Estimates, from a fitted model

The ML-estimated high-frequency dielectric constant of Tl3Dy2Br3Cl6 is roughly 4.1.

The ML-estimated optical dielectric constant shown by InBa2GeN is 16.